Rough figures, taken from calculations and perturbed at random

Within approximate HSE06, the V(Hf)-V(O) associate in o-HfO2 (Pca2_1) (remark: v_Hf(-4) may not be converged; v_Hf can rearrange into a lower defect) is found to have a pair binding energy (energy cost of separating the pair) for Fermi energy at mid-gap of 3.39 eV.